Estimates for ideal, clean interfaces

We ran estimated r²SCAN+rVV10 on Sb (011̄5) covered by Ga (001) and found that its ideal work of separation (W_sep) is 0.8 J/m².
We ran estimated r²SCAN+rVV10 on CdGeAs₂ (100) covered by cubic CdS (100) and found that its ideal work of separation (W_sep) is 1.5 J/m².